Surrogate-model predictions

1. NbGa<sub>3</sub> (001) [I4/mmm] covered by gold (110) [Fm-3m]: estimated r2SCAN+rVV10 work of separation 2.51 J m-2
2. calcium titanate (100) with a tin (100) overlayer: estimated r2SCAN+rVV10 (remark: this method failed a lab check: a work of adhesion's change between two substrates) work of separation 0.57 J m-2